These calculated values have been blurred a little, so none is exact

Compound & Symmetry & System & Functional & Remark & Result \\
\hline
α-Al2O3 & - & nitrogen at an oxygen site paired with a missing oxygen atom & approximate HSE06 & - & charge transition level (+2/+1) below the conduction band minimum 6.1 eV \\
β-Ga2O3 & - & Fe-on-Ga substitution directly beside substitutional Mg on the Ga site & approximate HSE06 & - & position of the 0/-1 level above the VBM 1.13 eV \\
monoclinic HfO2 & - & Zr_Hf-Li_i complex & approximate HSE06 & some electrons of Zr_Hf–Li_i(0) may be the host's own & position of the +1/0 level above the VBM 4.87 eV \\
wurtzite AlN & P63mc & B on Al's site next to Hf on Al's site & approximate HSE06 & - & distance of the +1/0 level below the conduction band 1.06 eV \\
wurtzite GaN & - & Ca on the Ga site paired with S at a N site & approximate HSE06 & - & binding energy for E_F pinned at mid-gap 0.82 eV \\
HfZrO4 & Pc & one Ga atom in place of a host Hf atom in the first coordination shell of a single Y atom replacing Zr, an ordered alloy & approximate HSE06 & the host may rearrange around Ga_Hf–Y_Zr(+1) & +1/0 charge-state transition energy above the VBM 0.58 eV \\
monoclinic ZrO2 & P21/c & Ta_Zr substitutional defect adjacent to interstitial O & approximate HSE06 & Ta_Zr–O_i(-2) is lower with its parts further apart & binding energy evaluated at the conduction band's bottom -0.76 eV \\
diamond cubic Si & Fd-3m & Bi on the Si sublattice immediately neighbouring the Cl_i defect & approximate HSE06 & Bi_Si–Cl_i(+2) is lower with its parts further apart & +2/0 level relative to the VBM 0.67 eV \\